Estimates, from a fitted model

# ML-estimated volume per atom [Å³]; ML-estimated thermal conductivity [W/m·K]; ML-estimated Debye characteristic temperature [K]
Cs3TeO4F is 23 0.68 172
TbB9O18 is 11.4 5.3 511
CaAu2F8 is 15.2 1.2 187
Ir5Rh3 is 13.9 140 441
SrFe2P2O7F2 is 12.7 1.7 458
Au3AlCs8O4 is 32 0.54 118
Bi2NdIB4 (space group P4/mmm, #123) is 19.7 7.5 259
BaTl1.6Hg2Pt0.4 is 27 11 126
KH2C3S3I is 19.9 1.3 176
Ir4KLa9S24 is 22 1.7 274
GaN12O5 is 15.5 2.5 217
NdNa3B2Se6 is 25 0.9 194
CsNaFeTi1.6Si2.4O10 is 13.0 1.8 476
Cs0.85Rb0.15PrS2O8 is 14.9 1.5 308
Ag6Be8O11 is 10.7 7.5 409
Y7Li4Na2CsO14 is 13.9 2.3 459
PH5CBrO2 is 12.3 1.3 237
Pr21Ni8Pb7C12 is 22 2.0 229
NiNaCO3F is 10.9 2.9 473
PH12Zr4Br is 10.5 3.6 430
Mo2Li2O7 is 12.9 2.2 354
Br3H9OV6 is 11.7 2.9 323
GaTlSiO4 (space group Pnma, #62) is 15.2 2.0 322
TiPRh is 13.7 9 493
Lu2BaO4 is 15.1 2.5 359
Ti2Na2O5 is 12.7 2.9 525
Sm3O4 is 15.2 2.9 364
Pt4Cu8Y16Ba17O57 is 14.6 2.0 367
GaCuF5 is 11.7 3.3 387
Co2.7Al0.3O4 is 9.2 9 565
SrGe2PbO6 is 14.4 1.7 348
CoCrC12BrO8F2 is 16.2 3.6 273